Rough figures, taken from calculations and perturbed at random

We ran approximate HSE06 on a vacancy left by a missing O atom paired with one Si atom in place of a host Hf atom at nearest-neighbour distance in HfO2 (Pca21) and found that its energy of the -1/-2 transition above the valence band top is 5.48 eV.